{"compound": "Mn2FeGaN", "space_group": "P4/mmm", "method": "ML-r2SCAN+rVV10", "Debye temperature [K]": 473}
{"compound": "C1 Hf1 Si1 Ta1", "space_group": "#186", "method": "ML-DFT-r2SCAN", "Debye temperature [K]": 406}
{"compound": "C1 Co1 Zr1", "space_group": "#189", "method": "ML-DFT-r2SCAN", "Debye temperature [K]": 602}
{"compound": "Ba1 Mg1 O8 S2", "space_group": "#148", "method": "ML-DFT-r2SCAN", "Debye temperature [K]": 440}
{"compound": "HfAu4Zn", "space_group": "C2/m", "method": "ML-DFT-r2SCAN", "Debye temperature [K]": 193}
{"compound": "Al8 Cr4 Th1", "space_group": "#139", "method": "ML-DFT-r2SCAN", "Debye temperature [K]": 523}
{"compound": "Al2 Mn4 Nb1 Ni22", "space_group": "#204", "method": "ML-DFT-r2SCAN", "Debye temperature [K]": 504}
{"compound": "Au2 Ca1 Ni1 O6", "space_group": "#15", "method": "ML-r2SCAN+U", "Debye temperature [K]": 323}